Task: estimate the ML-r2SCAN meta-GGA result for TiCrAgS₄ [I2₁2₁2₁, No. 24] (at 300 K).
Answer: isotopically pure lattice thermal conductivity 2.1 W/mK